# Approximate values from a learned model for known or invented materials

formula, symmetry, system, theory, remark, result
single-layer InSe/TaSe₂, -, -, ML-r2SCAN+rVV10, -, ideal work of separation (unrelaxed) 0.24 J m⁻²
Ba3 O21 Sb2 Tb4 Y6, R3̄, 300 K, ML-r²SCAN, -, lattice thermal conductivity without isotope scattering 1.91 W m-1 K-1
Y (0001)/fluorite-type BaF₂ (110), -, -, ML-r2SCAN+rVV10, this method failed a lab check, work of interfacial separation per unit area 0.77 J m⁻²
Cd1 K1 Pr1 S4 Zn1, P3m1, -, ML-r2SCAN+rVV10, -, "directionally averaged lattice thermal conductivity κ_l at 300 K for a monoisotopic composition (Peierls–Boltzmann equation, r2SCAN) 2.42 W m-1 K-1"